Estimates from a network trained on simulations for materials that may not exist (not calculations)

Calculations on YCoB₂O₆ [C2/c] with ML-r²SCAN+U+rVV10 yield a bulk modulus K of 211 GPa.

Calculations on La4AuAl3 [P4/mmm] with ML-r2SCAN yield a bulk modulus K of 55 GPa.

With ML-r²SCAN+rVV10, we obtain for Sr₂CaLaNb₂S₉ [Cm] a bulk modulus K of 60 GPa.

With ML-PBEsol, we obtain for Th₆PtC₄ [C2/m] a bulk modulus K of 106 GPa.

With ML-r²SCAN+rVV10, we obtain for BaHgIn2Te4 [P4/nbm] a bulk modulus K of 27.5 GPa.

With ML-r2SCAN, we obtain for In₂Cu₃Ge₅ [Ibam] a bulk modulus K of 80 GPa.

Calculations on InYO₃ [P6₃cm] with ML-r2SCAN yield a bulk modulus K of 157 GPa.

Calculations on Ca₅Ag₂Au [I4/mcm] with ML-r2SCAN yield a bulk modulus K of 34.9 GPa.

Calculations on Y₂Pt₂Cu [Immm] with ML-r2SCAN yield a bulk modulus K of 120 GPa.

With ML-r2SCAN, we obtain for Li₃AgGa [P2₁/m] a bulk modulus K of 37.1 GPa.

With ML-r²SCAN+rVV10, we obtain for Ba3SrAg8Si4S16 [P-42m] a bulk modulus K of 54 GPa.

With ML-r2SCAN, we obtain for MgCo₂Al₃ [Cmmm] a bulk modulus K of 111 GPa.